Estimated by a model fitted to DFT

Calculations on Ti substituting for Si immediately neighbouring the Bi-on-Si substitution in 4H-SiC with ML-predicted HSE06 yield an energy lowering upon pairing, Bi_Si(+1) + Ti_Si(0) → Bi_Si–Ti_Si(+1) of 0.08 eV.
With surrogate HSE06, we obtain for N on Al's site next to interstitial Fe in wurtzite AlN in P63mc a reaction energy gain for N_Al(-3) + Fe_i(0) → N_Al–Fe_i(-3) of 3.25 eV.
Calculations on interstitial Mn beside Mg replacing a Hf atom in monoclinic HfO2 with surrogate HSE06 yield a complex binding energy for total charge +3 of 3.06 eV.
Calculations on Hf on Ga's site next to interstitial O in alpha-GaN with ML-predicted HSE06 yield a complex binding energy for total charge -1 of 1.67 eV.